Properties predicted by machine learning for materials that may not exist (not calculations).

When amorphous Hf0.75P0.13Si0.12 is calculated with ML-DFT (r2SCAN) (remark: a learned potential made the glass), the formation energy is -0.5 eV/atom.
We ran ML-r2SCAN+rVV10 on amorphous Te0.55Ge0.36Ag0.09 (remark: a learned potential made the glass) and found that its formation energy is 0.1 eV/atom.
When amorphous Se0.7Ge0.17Si0.13 is calculated with ML-r2SCAN+rVV10 (remark: a learned potential made the glass), the formation energy is -0.3 eV/atom.
We ran ML-r2SCAN+rVV10 on amorphous In0.51Ti0.36Sn0.13O1.75 (remark: a learned potential made the glass) and found that its formation energy is -2.4 eV/atom.
When amorphous Si66Hf19Y15 oxynitride with 50% N is calculated with ML-r2SCAN+rVV10 (remark: a learned potential made the glass), the formation energy is -2.2 eV/atom.
We ran ML-r2SCAN+rVV10 on amorphous La54Ti40Hf6 oxide (remark: a learned potential made the glass) and found that its formation energy is -3.6 eV/atom.
We ran ML-r2SCAN+rVV10 on amorphous Te0.87La0.13O1.94 (remark: a learned potential made the glass) and found that its formation energy is -1.4 eV/atom.
We ran ML-r2SCAN+rVV10 on amorphous Si0.43Al0.28Ti0.29O1.86 (remark: a learned potential made the glass) and found that its formation energy is -3.1 eV/atom.
When amorphous P0.83W0.17O2.58 is calculated with ML-r2SCAN+rVV10 (remark: a learned potential made the glass), the formation energy is -2.2 eV/atom.
We ran ML-r2SCAN+rVV10 on amorphous Ti0.7Zn0.22Nb0.08O1.82 (remark: a learned potential made the glass) and found that its formation energy is -3.0 eV/atom.
When amorphous aluminum lanthanum yttrium hafnium oxynitride (La/(Al+La+Y+Hf) = 0.22, Y/(Al+La+Y+Hf) = 0.16, Hf/(Al+La+Y+Hf) = 0.13, N/(N+O) = 0.51) is calculated with ML-r2SCAN+rVV10 (remark: a learned potential made the glass), the formation energy is -2.5 eV/atom.
We ran ML-r2SCAN+rVV10 on amorphous B0.51Al0.39N0.1 (density 3.109 g/cm³) (remark: a learned potential made the glass) and found that its formation energy is 0.0 eV/atom.
When amorphous Sr0.34Co0.27Fe0.27Al0.12 is calculated with ML-DFT (r2SCAN) (remark: a learned potential made the glass), the formation energy is 0.1 eV/atom.
We ran ML-DFT (r2SCAN) on amorphous Fe0.49Co0.35B0.16 (remark: a learned potential made the glass) and found that its formation energy is 0.0 eV/atom.
We ran ML-r2SCAN+rVV10 on amorphous Si86B14 oxynitride with 49% N (remark: a learned potential made the glass) and found that its formation energy is -1.9 eV/atom.
When amorphous Sn60Zn34W6 oxide is calculated with ML-r2SCAN+rVV10 (remark: a learned potential made the glass), the formation energy is -1.7 eV/atom.